Estimated by a model fitted to DFT

Crystal	Functional	Remark	Work of separation W_sep [J m⁻²]
cubic Ta(110)/tetragonal La2O2Te(103)	ML-predicted r2SCAN+rVV10	this method failed a lab check: work of separation	1.7
orthorhombic ZnAs(100)/rhombohedral KLaO2(10-14)	ML-predicted r2SCAN+rVV10	-	0.6
P-6m2 WC(10-11) on P4/mbm Hf3Ge2(110)	ML-predicted r2SCAN+rVV10	-	4.1
tetragonal PdHg(101)/tetragonal ScPO4(110)	ML-predicted r2SCAN+rVV10	this method failed a lab check: work of separation	0.4
orthorhombic FeAl6(100)/cubic FeSi(110)	ML-predicted r2SCAN+rVV10	this method failed a lab check: work of separation	3.5
cubic Ge(100)/monoclinic SrGa4O7(110)	ML-predicted r2SCAN+rVV10	-	1.6
P-6m2 MoP(10-11) on I4/mmm Cs2HgO2(001)	ML-predicted r2SCAN+rVV10	this method failed a lab check: work of separation	0.6
cubic MgPd(110)/cubic Co(111)	ML-predicted r2SCAN+rVV10	-	3.1
cubic Nb3Pt(100)/TaN(10-10) (P-6m2)	ML-predicted r2SCAN+rVV10	-	3.2
C2/m Ni3Sn4(20-1) on P63/mmc TiSe(10-10)	ML-predicted r2SCAN+rVV10	-	1.6
P63/mmc PtSn(10-11) on Fm-3m Al(110)	ML-predicted r2SCAN+rVV10	-	3.1
cubic NdPt2(110)/cubic Ag(111)	ML-predicted r2SCAN+rVV10	-	2.2
hexagonal ZnS(0001)A/monoclinic ZrMo2O8(20-1)	ML-predicted r2SCAN+rVV10	-	1.3
hexagonal Ho(10-10)/orthorhombic Y3Ge5(001)	ML-predicted r2SCAN+rVV10	-	2.6
orthorhombic MgTi2O5(001)/orthorhombic Si2N2O(100)	ML-predicted r2SCAN+rVV10	-	2.8
cubic TiRe(111)/orthorhombic Ir3Si4(100)	ML-predicted r2SCAN+rVV10	-	5.2
cubic HfMo2(111)/tetragonal SnO(001)	ML-predicted r2SCAN+rVV10	this method failed a lab check: work of separation	2
cubic Pt(111)/rhombohedral GaF3(10-14)	ML-predicted r2SCAN+rVV10	this method failed a lab check: work of separation	0.6
P42/mnm RuO2(101) on Pbcm TlF(001)	ML-predicted r2SCAN+rVV10	this method failed a lab check: work of separation	0.7
Cu(001) in contact with LaGaO3(120)	ML-predicted r2SCAN+rVV10	this method failed a lab check: a work of adhesion's change between two substrates	1.2
orthorhombic ThSe2(100)/tetragonal AgLaOS(001)	ML-predicted r2SCAN+rVV10	-	0.8
monoclinic MoTe2(001)/hexagonal CdSe(10-10)	ML-predicted r2SCAN+rVV10	this method failed a lab check: work of separation	0.3
orthorhombic Ni3B(001)/trigonal CaCd2P2(10-11)	ML-predicted r2SCAN+rVV10	this method failed a lab check: work of separation	2.4
orthorhombic WTe2(001)/hexagonal Be(10-11)	ML-predicted r2SCAN+rVV10	-	0.3
tetragonal Ti2N(110)/tetragonal W2B(101)	ML-predicted r2SCAN+rVV10	-	4.8
cubic NdTe(100)/cubic TaN(100)	ML-predicted r2SCAN+rVV10	-	1.4
hexagonal Ti2GaN(0001)/tetragonal TiAlN2(001) [rock salt (100)]	ML-predicted r2SCAN+rVV10	-	3.2
orthorhombic Rb2S3(010)/tetragonal Sr3Ti2O7(001)	ML-predicted r2SCAN+rVV10	-	0.4
Ca(111) in contact with MgWO4(010)	ML-predicted r2SCAN+rVV10	this method failed a lab check: a work of adhesion's change between two substrates	1.2
cubic K(111)/orthorhombic BaPdS2(010)	ML-predicted r2SCAN+rVV10	this method failed a lab check: work of separation	0.7
rhombohedral Al2O3(0001)/rhombohedral KSmS2(0001)	ML-predicted r2SCAN+rVV10	-	0.7
hexagonal Pt2Ge(11-21)/cubic Rb2Se(111)	ML-predicted r2SCAN+rVV10	this method failed a lab check: work of separation	0.6